Q: What does ML-r²SCAN give for Sr2LaSbO6 (space group P21/c)?
A: The mh is 4.6 mₑ.

Task: estimate the ML-r²SCAN result for GaOF (space group #14).
Answer: predicted Eg 3.70 eV

Task: estimate the ML-r2SCAN+rVV10 result for HfRu(100) with a Tm2O2S(01-11) overlayer (remark: this method failed a lab check).
Answer: W_sep 2.11 J m⁻²

Q: What does ML-r²SCAN give for a pair of B_S and S_B antisite defects in Nb5B2S2 (space group #64) (charge: 0)?
A: The defect formation energy E_form of a closely spaced antisite pair is 2.49 eV.

Q: What does ML-r2SCAN+rVV10 give for the (110) surface of PtGe7Te16 (space group #82)?
A: The surface energy σ is 0.33 J m⁻².

Task: estimate the ML-r2SCAN+rVV10 with HSE06 band edges result for a F_Se center in CsTeSe3 (space group #14) (in the growth regime where the defect forms most readily) (remark: further charges may be stable).
Answer: defect formation energy E^f for a mid-gap Fermi level 0.85 eV

Task: estimate the ML-r2SCAN+rVV10 result for YMg3AsP2 (space group #164).
Answer: formation energy -1.09 eV/atom

Task: estimate the ML-r2SCAN+rVV10 with HSE06 band edges result for HfO2(001) (tetragonal zirconia type) with a Re(0001) overlayer.
Answer: Schottky barrier height for electrons 2.01 eV

Task: estimate the ML-r²SCAN result for melt-quenched amorphous B0.41Ni0.36Al0.23 (remark: a learned potential made the glass; the modulus is about 15% above a fully relaxed glass's).
Answer: Young's modulus 177 GPa

Task: estimate the ML-r2SCAN+rVV10 with HSE06 band edges result for a V2MoO8(010)/KDyS2(0001) junction (remark: 4f levels left out).
Answer: valence band offset (V2MoO8 relative to KDyS2) -1.69 eV

Task: estimate the ML-r2SCAN with hybrid band edges result for amorphous La0.6Sr0.4O1.3/GaN (remark: a learned potential made the glass; this method failed a lab check).
Answer: conduction band offset (La0.6Sr0.4O1.3 relative to GaN) 1.43 eV

Q: What does ML-r²SCAN give for the La-Y-Pd compound LaY4Pd5 (space group #123)?
A: The ρ(300 K) is 17.6 μΩ cm.

Task: estimate the ML-r2SCAN+rVV10 result for P-3m1 HfS2(0001) on I4/mmm MoSi2(101) (remark: this method failed a lab check).
Answer: W_sep 0.51 J m⁻²

Q: What does ML-DD-RSH-CAM give for a Ba_Ca center in Ba2Ca(YO3)2 (space group #12) (remark: further charges may be stable)?
A: The (0/-1) charge transition level above the VBM is 5.81 eV.

Task: estimate the ML-r2SCAN with HSE06's shift result for amorphous Ta88Sr12 oxide (remark: a learned potential made the glass; this method failed a lab check).
Answer: predicted Tauc optical gap 4.69 eV

Task: estimate the ML-HSE06 + spin-orbit coupling result for Si0.59375Ge0.40625/Si0.3125Ge0.6875 on Si(001) (remark: this method failed a lab check).
Answer: valence band offset (Si0.59375Ge0.40625 relative to Si0.3125Ge0.6875) -0.30 eV

Q: What does ML-r2SCAN+rVV10 with HSE06 band edges give for single-layer ZrSe2 contacted by Zn(0001) (remark: this method failed a lab check)?
A: The Schottky barrier height for electrons is 0.25 eV.

Task: estimate the ML-r2SCAN+rVV10 with HSE06 band edges result for a BaHfN2(001)/AlGaAs2(100) [zincblende (110)] junction.
Answer: valence band offset (BaHfN2 relative to AlGaAs2) 0.92 eV

Q: What does ML-r2SCANh give for Na2Zn4Mo4SiO16F6 (space group #12) (remark: without LO-TO splitting)?
A: The maximum zone-center phonon frequency (no LO-TO splitting) is 1024 cm⁻¹.

Task: estimate the ML-r²SCAN result for FePdSe2 (space group P-1).
Answer: plasma frequency 1.46 eV

Task: estimate the ML-r2SCAN on a learned potential's paths result for copper vacancy (V_Cu) diffusion in CdCu4Se5 (cadmium copper selenide) (space group #119) (ion charge: 2, path: the easiest).
Answer: diffusion energy barrier 0.66 eV

Task: estimate the ML-r²SCAN result for Hf2Ir5SiB2 (space group #127).
Answer: bulk modulus B 287 GPa

Q: What does ML-r2SCAN+rVV10 give for CsRbSiTe3 (space group #12)?
A: The predicted Eg is 1.41 eV.

Task: estimate the ML-HSE06 + spin-orbit coupling result for an InAs/In0.6875Al0.3125As heterostructure, coherently strained to (001)-oriented InP (remark: this method failed a lab check).
Answer: conduction band offset (In0.6875Al0.3125As relative to InAs) 0.44 eV